# Predictions of a model fitted to DFT (not simulated directly)

ML-r²SCAN gives InSiAsS (space group P-1) a direction-averaged phonon thermal conductivity of the isotopically pure crystal at room temperature from the Boltzmann transport equation with r2SCAN of 2.72 W/(m·K). ML-r²SCAN+rVV10 gives PbSeS (space group Pmm2) (T = 300 K) an isotopically pure lattice thermal conductivity of 1.38 W/(m·K).